Q: What is the ML-estimated Knoop hardness of LaNd₂As₂?
A: 2.58 GPa.

Q: What is the ML-estimated Knoop hardness of Ga₃S₄?
A: 2.81 GPa.